# Values estimated by a neural network for possibly hypothetical materials (not calculations)

## SiOS in Cmmm
ML-r²SCAN+rVV10 results
vibrational free energy (600 K): -32 meV/atom

## BaZn2Hf2O7 in I4/mmm
ML-r²SCAN results
vibrational free energy (600 K): -82 meV/atom

## K4ZnBi2 in C2221
ML-r²SCAN+rVV10 results
vibrational free energy (600 K): -269 meV/atom

## TaSiAsO6 in P21/c
ML-r²SCAN results
vibrational free energy (600 K): -24 meV/atom

## strontium squarate in I4/mcm
ML-r²SCAN results
vibrational free energy (600 K): 18 meV/atom

## ZnAlGaTeSe3 in R3
ML-r²SCAN+rVV10 results
vibrational free energy (600 K): -168 meV/atom

## Sc7Zn6In in P-1
ML-r²SCAN results
vibrational free energy (600 K): -166 meV/atom

## MgFeOS in Cmc21
ML-r²SCAN results
vibrational free energy (600 K): -82 meV/atom

## GeCrTe4 in P2/m
ML-r²SCAN+rVV10 results
vibrational free energy (600 K): -211 meV/atom

## Sc3AsS3 in P-1
ML-r²SCAN+rVV10 results
vibrational free energy (600 K): -114 meV/atom

## MgScInS4 in P2/c
ML-r²SCAN+rVV10 results
vibrational free energy (600 K): -120 meV/atom

## In2SiPd in P4/mmm
ML-r²SCAN results
vibrational free energy (600 K): -202 meV/atom